Machine-learning estimates, not calculations

Compound, System, Functional, Result
bixbyite In2O3, Mo-on-In substitution as a nearest neighbour of a single Ca atom replacing In, estimated HSE06, binding energy for Ca_In(-1) + Mo_In(+2) → Ca_In–Mo_In(+1) 0.97 eV
Si-I, C on Si's site next to Sr on Si's site, ML-predicted HSE06, pair binding energy for a Fermi level at the conduction band's bottom 1.2 eV